ML estimates for possibly hypothetical materials (not first-principles results).

| compound | symmetry | method | first moment of the normalized phonon density of states [1/cm] |
|---|---|---|---|
| Ba$_2$Ti$_2$HgGe$_8$SbO$_{24}$ | C2/c | ML-r2SCAN+U | 371 |
| KInSe$_2$ | Pbcn | ML-r2SCAN+rVV10 | 123 |
| Sc4InSO8 | Cmmm | ML-r²SCAN | 358 |
| ZnScN2 | Pna21 | ML-r²SCAN | 343 |
| Li2MgGeS4 | P1 | ML-r²SCAN | 257 |
| Bi2CoPbO6 | C2/c | ML-r2SCAN+U | 265 |
| RaFe$_4$O$_8$ | R$\bar{3}$m | ML-r2SCAN+U | 353 |
| Cr$_3$Ni$_4$MoO$_{16}$ | P$\bar{1}$ | ML-r2SCAN+U | 403 |
| La$_2$CoScO$_6$ | Fm$\bar{3}$m | ML-r2SCAN+U | 338 |
| SrMgTi$_2$W$_2$O$_{12}$ | P$\bar{1}$ | ML-r²SCAN | 384 |
| Fr7YTlAg21O17 | C2/c | ML-r²SCAN | 189 |
| CuCoFeF6 | P42nm | ML-r2SCAN+U | 255 |
| CdSb2Se4 | C2/m | ML-r2SCAN+rVV10 | 113 |
| MnFe$_8$Mo$_3$O$_{22}$ | R3m | ML-r2SCAN+U | 374 |
| Ta3Mn4Ga | P4/mmm | ML-r²SCAN | 178 |
| LaNiNpS$_3$ | Cmcm | ML-r²SCAN | 177 |
| Ba5V3O12F | P63/m | ML-r²SCAN | 324 |
| PrOCl | P4/nmm | ML-r2SCAN+rVV10 | 237 |
| SrCa$_3$Y$_3$Ti$_3$AgO$_{15}$ | C2 | ML-r²SCAN | 318 |
| BaSr(SeO$_3$)$_2$ | R$\bar{3}$ | ML-r²SCAN | 306 |
| (HI)(I$_2$) | P$\bar{1}$ | ML-r2SCAN+rVV10 | 207 |
| Hf$_3$Th$_3$Tl$_2$Se$_6$S$_6$ | R3m | ML-r2SCAN+rVV10 | 151 |
| AgBiSCl2 | Cmcm | ML-r²SCAN | 131 |
| BScO$_2$ | R$\bar{3}$m | ML-r²SCAN | 481 |